Within ML-r2SCAN+rVV10, P63/mmc Ru(0001) on I41/amd HfSiO4(110) (remark: this method failed a lab check) is found to have a work per unit area to separate the interface into two free surfaces of 1.3 J/m^2. the ML BiOCl/Co(10-10) interface was studied in ML-r2SCAN+rVV10 with HSE06 band edges (remark: this method failed a lab check), where its n-type Schottky barrier equals -0.4 eV. Within ML-HSE06, monoclinic Y6SbP2Se3 [C2/m] is found to have an estimated bandgap energy of 0.0 eV. A titanium substitutional on silicon (Ti_Si) in monoclinic BaSi7N10 [Pc] (under the most favorable growth conditions for the defect) was studied in ML-r2SCAN with HSE06 band edges (remark: further charges may be stable), where its ΔH_f (E_F = E_VBM + E_g/2) equals 1.2 eV. glassy Ca52Ti30Mg18 was studied in ML-r2SCAN (remark: a learned potential made the glass), where its ΔE_form equals 0.2 eV/atom. tetragonal Hf3Ti17Si2As6C6 [P4mm] was studied in ML-r2SCAN, where its Drude plasma energy ħΩ_p equals 2.5 eV. Within ML-r2SCAN, tetragonal HfW7 [P4/mmm] (remark: without LO-TO splitting) is found to have an ω_max(Γ) of 250 1/cm. Within ML-HSE06 with spin–orbit coupling, the Ga0.8125Al0.1875Sb/Ga0.25In0.75As interface grown on GaAs(110) (remark: this method failed a lab check) is found to have a conduction band offset E_c(In0.75Ga0.25As) − E_c(Al0.1875Ga0.8125Sb) of -0.3 eV. Ga12Si2SnSe21 [P4] was studied in ML-r2SCAN and r2SCAN+rVV10, where its optical dielectric constant equals 6.9. Y2O3-ZrO2 glass (31.9 mol% ZrO2, balance Y2O3) was studied in ML-r2SCAN+rVV10 (remark: a learned potential made the glass), where its mass density (ρ) equals 5.2 g/cm^3. the GaN/a-Be0.9Y0.1O1.05 interface was studied in ML-r2SCAN with hybrid band edges (remark: a learned potential made the glass; this method failed a lab check), where its ΔE_c (Be0.9Y0.1O1.05 minus GaN) equals 2.7 eV. Within ML-r2SCAN+rVV10 with HSE06 band edges, C2/m As2Te3(100) on Fd-3m Ca2Nb2O7(110) is found to have a valence band offset E_v(As2Te3) − E_v(Ca2Nb2O7) of 1.2 eV. Within ML-r2SCAN, CdNi on amorphous Al2O3 (remark: a learned potential made the glass) is found to have an unrelaxed work of adhesion of 0.6 J/m^2. YAg3OBr4 [P4/nmm] was studied in ML-r2SCAN, where its mean linear CTE at 300 K equals 23 ppm/°C. Within ML-HSE06, hexagonal TlVBr3 [P6_3/mmc] is found to have an optical dielectric constant of 4.2. Within ML-r2SCAN, Mn2CoAu6 [Fmmm] is found to have a B_0 of 141 GPa.